Estimated by a model fitted to DFT

β-gallia, interstitial He (He_{i}) diffusion, q = 0 by ML-r2SCAN -> migration barrier 0.58 eV
CuAu-I ordered In0.5Ga0.5As (P-4m2), pair made of a P-for-In substitution and an interstitial vanadium atom, ordered alloy phase by ML-estimated HSE06 -> association energy for neutral pair from neutral constituents (isolated defects minus complex) 1.08 eV
HfZrO4 (Pc), Al on Zr's site next to Sb on Zr's site, an ordered alloy by ML-estimated HSE06 -> association energy for (Al_{Zr}–Sb_{Zr})²⁺ formed from Al_{Zr}⁺ + Sb_{Zr}⁺ (isolated defects minus complex) 0.14 eV
cubic gallium monoarsenide, P–Ga defect pair (P_{As}–Ga_{i}) by estimated HSE06 (remark: shallow levels aren't counted) -> (3+/+) transition level above the valence band 0.26 eV
diamond-cubic germanium, Te–F defect pair (Te_{Ge}–F_{i}) by estimated HSE06 -> association energy for (Te_{Ge}–F_{i})⁺ formed from Te_{Ge}²⁺ + F_{i}⁻ (isolated defects minus complex) 0.79 eV
zinc blende gallium monophosphide, interstitial Br (Br_{i}) diffusion, q = -1 by ML-predicted r2SCAN -> migration barrier 1.04 eV
wurtzite BeO (P63mc), C on O's site next to Li on Be's site by surrogate HSE06 -> association energy for (C_{O}–Li_{Be})⁴⁺ formed from C_{O}⁴⁺ + Li_{Be}⁰ (isolated defects minus complex) 3.18 eV
cubic scandium(III) oxide (Ia-3), Cu–Na defect pair (Cu_{i}–Na_{i}) by ML-HSE06 -> association energy for neutral pair from neutral constituents (isolated defects minus complex) 1.33 eV
2H-molybdenum(IV) sulfide, Na–S defect pair (Na_{Mo}–S_{Mo}) by surrogate HSE06 (remark: shallow levels aren't counted) -> (-/2-) double acceptor level above the valence band 0.78 eV
α-aluminium oxide, S–Sn defect pair (S_{O}–Sn_{Al}) by estimated HSE06 -> association energy for neutral pair from neutral constituents (isolated defects minus complex) 0.52 eV
zinc-blende SiGe (F-43m), As on Si's site next to interstitial C, an ordered alloy by ML-predicted HSE06 -> association energy for neutral pair from neutral constituents (isolated defects minus complex) 0.82 eV
α-quartz silicon(IV) oxide (P3_221), Ca–P defect pair (Ca_{Si}–P_{Si}) by ML-predicted HSE06 (remark: shallow levels aren't counted) -> (2+/+) double donor level above the valence band 0.51 eV
La2O3 (P-3m1), vanadium migration by the interstitial mechanism, hexagonal, charge +1 by ML-predicted HSE06 -> migration barrier 1.34 eV
o-hafnium dioxide (Pca2_1), Lu–W defect pair (Lu_{Hf}–W_{Hf}) by ML-HSE06 -> association energy for (Lu_{Hf}–W_{Hf})⁺ formed from Lu_{Hf}⁻ + W_{Hf}²⁺ (isolated defects minus complex) 0.47 eV
zinc blende indium monophosphide (F-43m), Cl–Mg defect pair (Cl_{P}–Mg_{In}) by estimated HSE06 -> association energy for (Cl_{P}–Mg_{In})⁺ formed from Cl_{P}²⁺ + Mg_{In}⁻ (isolated defects minus complex) 1.02 eV
C (Fd-3m), Re on C's site next to interstitial Cu by ML-predicted HSE06 -> association energy for (Re_{C}–Cu_{i})³⁺ formed from Re_{C}²⁺ + Cu_{i}⁺ (isolated defects minus complex) -0.72 eV
α-tin(II) oxide, pair made of a La-for-Sn substitution and an interstitial vanadium atom by ML-predicted HSE06 (remark: shallow levels aren't counted) -> (2+/+) double donor level above the valence band 0.58 eV
wurtzite aluminium nitride, Cl–Ni defect pair (Cl_{i}–Ni_{i}) by ML-predicted HSE06 (remark: shallow levels aren't counted) -> (2+/+) double donor level above the valence band 1.67 eV
tetragonal zirconium oxide, interstitial Ar (Ar_{i}) diffusion, q = 0 by ML-HSE06 -> migration barrier 1.25 eV
ZnTe (F-43m), F on Te's site next to interstitial F by ML-predicted HSE06 -> association energy for neutral pair from neutral constituents (isolated defects minus complex) 2.8 eV
diamond cubic elemental silicon, Al–Na defect pair (Al_{Si}–Na_{i}) by surrogate HSE06 -> association energy for neutral pair from neutral constituents (isolated defects minus complex) 1.71 eV
4H-carborundum, Bi–Sb defect pair (Bi_{C}–Sb_{C}) by ML-HSE06 (remark: shallow levels aren't counted) -> (2+/0) transition level above the valence band 2.19 eV
wurtzite gallium mononitride, Mg–vacancy defect pair (Mg_{Ga}–V_{N}) by estimated HSE06 (remark: shallow levels aren't counted) -> (2+/0) transition level below the conduction band 2.43 eV
2H-tungsten(IV) selenide, B–Be defect pair (B_{W}–Be_{W}) by estimated HSE06 (remark: shallow levels aren't counted) -> (0/-) acceptor level above the valence band 0.34 eV